Formula, Space group, System, Method, Remark, Result
BaAu3Ga2, Pnma, -, ML-r2SCAN, -, Drude plasma frequency 3.02 eV
WNi4In3Ba7Se4O21, P-1, -, ML-r2SCAN+U, -, average electron effective mass 3.8 m_0
"Sb-Te-S-As-Ge glass (27 at.% Te, 26 at.% S, 10 at.% As and 6 at.% Ge, balance Sb)", -, -, ML-r2SCAN+D3, a learned potential made the glass, predicted gap without tail states 1.27 eV
UNiBa2O6(10-1), P21/c, from the bulk band edges, ML-HSE06, -, IP 6.19 eV
HfOF2, C2221, -, ML-r2SCAN, -, average electron effective mass 2.9 m_0
LaScO3/AgNbO3 on KTa0.75Sb0.25O3(001), -, -, an ML model of a dielectric-dependent hybrid+SOC, this method failed a lab check, valence band step from AgNbO3 to LaScO3 -0.83 eV
"Ba0.5Pb0.5Sn0.5Ti0.5O3/Sr0.5Pb0.5HfO3 interface, (001) orientation, at the in-plane lattice constant of Ba0.5Pb0.5Sn0.5Ti0.5O3", -, -, an ML model of a dielectric-dependent hybrid+SOC, this method failed a lab check, conduction band step from Ba0.5Pb0.5Sn0.5Ti0.5O3 to Sr0.5Pb0.5HfO3 0.65 eV
sodalite-type Mg4P6N12S, -, "Ge-for-N substitution, at the defect's most favorable μ limit", ML-r2SCAN with HSE06 band edges, further charges may be stable, energy of defect formation with the Fermi level at the gap centre 5.17 eV
amorphous Si24Te71Se5, -, -, ML-r2SCAN+rVV10, a learned potential made the glass, mass per unit volume 4.67 g/cm³
amorphous SiO2/HfO2 stack with an oxide layer whose cations are 50% lanthanum and 50% titanium, -, -, ML-r2SCAN, a learned potential made the glass; this method failed a lab check; the HfO2 is largely crystalline, threshold-voltage change (ΔVTH) -0.355 V
amorphous SiO2/HfO2 with an oxide layer of 75% Ga and 25% Nd, -, -, ML-r2SCAN, a learned potential made the glass; this method failed a lab check; the HfO2 is largely crystalline, threshold-voltage change (ΔVTH) -0.122 V
W(110)/LaScO3(010) interface, -, -, ML-r2SCAN+rVV10 with HSE06 band edges, -, Ec − EF at the interface 2.29 eV